Machine-learning estimates, not calculations

{"compound": "hcp Er(0001)/rutile IrO2(110) interface", "method": "estimated r2SCAN+rVV10", "work of separation [J/m²]": 5.9}